## Ca₄SeO₅ (space group I4, #79)
ML-r2SCAN shifted to the HSE06 gap results
RI at 589 nm (along c): 2.02